ScMn2Sn2 (space group I4/mmm) by ML-DFT-r2SCAN (remark: without LO-TO splitting) → top optical phonon 232 cm⁻¹
amorphous Ge22Sb16Si6Se56 by ML-r2SCAN+D3 (remark: a learned potential made the glass) → formation energy -0.2 eV/atom
Sc6CP2 (space group P-31m) by ML-DFT-PBEsol → energy of formation -0.9 eV per atom
Bi(0001) on NaTaO3(010) (orthorhombic perovskite structure) by ML-r2SCAN+rVV10 (remark: this method failed a lab check) → work of separation 0.3 J/m²
Co3Cl2F4 (space group P21/c), at 300 K by ML-r2SCAN+U → isotopically pure lattice thermal conductivity 3 W/(m K)
CoAl(110) on top of Ca-terminated orthorhombic perovskite-structured CaTiO3(010) by ML-r2SCAN+rVV10 (remark: this method failed a lab check) → work of separation 1.1 J/m²
amorphous zinc tin aluminum tungsten oxide (Zn0.51Sn0.28Al0.11W0.1O1.535) by ML-DFT-r2SCAN (remark: a learned potential made the glass) → static dielectric constant 14
BaGaGe (space group P3m1) by ML-DFT-r2SCAN → predicted band gap 0.0 eV
Pr7C3I10(011) slab (space group P-1) by ML-DFT-r2SCAN → surface energy 0.2 J/m²
LaBO2Se (space group Cmc2_1), Cr incorporated on the La sublattice by ML-DFT-HSE06 (remark: further charges may be stable) → transition level above valence band (0/-1) 1.2 eV
Pb(001) on Ta2Si(112) (CuAl2 structure) by ML-r2SCAN+rVV10 (remark: this method failed a lab check) → work of separation 1.9 J/m²
Nb4AlN2 (space group Cmcm), (111) surface by ML-DFT-PBEsol → surface energy 2.3 J/m²
Ag2CuMgF6 (space group P2_1/c) by ML-DFT-HSE06 → electronic permittivity 2.6
Rb2CrS2(001) slab (space group Immm), from the bulk band edges by ML-DFT-r2SCAN → ionization potential 1.7 eV
BaHf2CdAs4O16 (space group Cc), (010) surface, from the bulk band edges by ML-DFT-HSE06 → ionization potential 9.1 eV
Ag3PO4 (space group P-1) by ML-DFT-r2SCAN → electronic permittivity by r2SCAN 4.3